rhombohedral Ce2TeI2 in R-3m, V(I) (q = 0), I-rich; ML-r2SCAN+rVV10; formation energy 3.4 eV
monoclinic Ba2LaTa3O11 in Pm, V(O) (q = 0), O-rich; ML-r2SCAN; formation energy 6.1 eV
CaAl2Si6O16 in P1, neutral O vacancy, O-rich; ML-r2SCAN; formation energy 5.4 eV
hexagonal BaAgPt2 in P6_3/mmc, V(Ag) (q = 0), Ag-rich; ML-r2SCAN; formation energy 0.6 eV
Ge4LaAsSe4 in I4/m, neutral Se vacancy, Se-rich; ML-r2SCAN+rVV10; formation energy 2.4 eV
cubic Zn4Pr6O13 in I-43m, V(Pr) (q = 0), Pr-rich; ML-r2SCAN; formation energy 11.8 eV
tetragonal AlSnGe7Rh7 in I4_1/amd, V(Rh) (q = 0), Rh-rich; ML-r2SCAN; formation energy 1.5 eV
Sr3CoHfO6 in C2/c, neutral Sr vacancy, Sr-rich; ML-r2SCAN+U; formation energy 7.2 eV
Lu4Si3Ni6O18 in P-1, neutral O vacancy, O-rich; ML-r2SCAN+U; formation energy 5.4 eV
monoclinic Ba3W2O9 in C2/c, V(O) (q = 0), O-rich; ML-HSE06; formation energy 5.1 eV
cubic ZnTeSe2 in I-43m, V(Se) (q = 0), Se-rich; ML-r2SCAN+rVV10; formation energy 1.4 eV
monoclinic Cu3Al3Bi4Se2 in C2, V(Se) (q = 0), Se-rich; ML-r2SCAN+rVV10; formation energy 3.1 eV
Ti7Al in Fm-3m, neutral Ti vacancy, Ti-rich; ML-r2SCAN; formation energy 1.6 eV
hexagonal K2TaNbTe4 in P-6m2, V(Nb) (q = 0), Nb-rich; ML-r2SCAN; formation energy 2.1 eV
monoclinic LiPt6In5 in C2/m, V(Li) (q = 0), Li-rich; ML-r2SCAN; formation energy 1.6 eV
monoclinic Ba2V2O7 in C2/m, v(O) (q = 0), O-rich; ML-r2SCAN; formation energy 5.1 eV
hexagonal Mg3SbP in P6_3cm, V(P) (q = 0), P-rich; ML-r2SCAN+rVV10; formation energy 3.7 eV
orthorhombic InMnO4 in Cmmm, V(In) (q = 0), In-rich; ML-r2SCAN+U; formation energy 7.5 eV
triclinic Nd2NI3 in P-1, V(N) (q = 0), N-rich; ML-r2SCAN; formation energy 3.7 eV
trigonal SrAl2Ge2 in P-3m1, V(Al) (q = 0), Al-rich; ML-r2SCAN; formation energy 2.2 eV
orthorhombic GeAsSe3 in Pbam, V(Se) (q = 0), Se-rich; ML-r2SCAN+rVV10; formation energy 1.0 eV
tetragonal LaY2GeRu3Rh in I-4m2, V(La) (q = 0), La-rich; ML-r2SCAN; formation energy 3.7 eV
Mo2GaC in P63/mmc, neutral C vacancy, C-rich; ML-r2SCAN; formation energy 0.2 eV
hexagonal V5Ge3Al in P6_3/mcm, v(V) (q = 0), V-rich; ML-r2SCAN; formation energy 1.2 eV
MnBi2Pd2Si3O12 in P-1, neutral O vacancy, O-rich; ML-r2SCANh; formation energy 3.6 eV
tetragonal NaSmW2O8 in I-4, V(O) (q = 0), O-rich; ML-r2SCAN; formation energy 5.6 eV
PN in Fm-3m, neutral P vacancy, P-rich; ML-r2SCAN; formation energy 0.2 eV
tetragonal Ca2SnO4 in P4_2/ncm, V(Ca) (q = 0), Ca-rich; ML-r2SCAN; formation energy 9.7 eV
orthorhombic Co3GeO in Pnma, V(Co) (q = 0), Co-rich; ML-r2SCAN; formation energy -0.1 eV
SrBi2Se4 in Imma, neutral Sr vacancy, Sr-rich; ML-r2SCAN+rVV10; formation energy 6.1 eV
Nd2TcN3 in Immm, neutral N vacancy, N-rich; ML-r2SCAN; formation energy 1.6 eV
cubic Ge3Sb4O12 in I-43d, V(O) (q = 0), O-rich; ML-r2SCAN; formation energy 3.4 eV